A machine-learned model estimated all of the following values to approximate the stated functional; they are not calculations or measurements. Some random noise has been added.

If ML-r2SCAN is used for N on a host lattice site in the interfacial region of Y/Si(001) (remark: an idealized interface), the resulting best-site segregation energy (interface minus semiconductor interior) is about -3.7 eV.
The short answer is that the ML-HSE06 pair binding strength (energy by which the neutral pair lies below its separate neutral constituents) for N substituting for O with a single Au interstitial as its nearest neighbour in monoclinic ZrO2 is about 1.7 eV.
Density functional theory with ML-r2SCAN puts the interface segregation energy for the Mn_i defect at the interface of TiSi2 on SiGe(110) (remark: an idealized interface) at -2.27 eV.
With the ML-r2SCAN functional, the bulk-to-interface segregation energy for an interstitial vanadium atom at the interface between Mo3Si and Si(111) (remark: an idealized interface) works out to about -1.7 eV.
For a system consisting of W on Si(001) with interstitial W at the interface (remark: an idealized interface), the ML-r2SCAN segregation energy (final minus initial energy as the dopant leaves the semiconductor interior for the best interface site) is -2.8 eV.
Estimated binding energy (cost of moving the two defects far apart, all species neutral) for the nearest-neighbour pair of an extra Nb atom between lattice sites and one Sn atom in place of a host Ge atom in germanium (ML-HSE06): 0.8 eV.
